Cs2Ti(IO3)6 in R-3, No. 148 was studied in ML-DFT-r2SCAN, where its splitting of the top two valence bands equals 0.006 eV.

Within ML-DFT-r2SCAN, KNiPO4 in Pna21, No. 33 is found to have a splitting of the top two valence bands of 0.004 eV.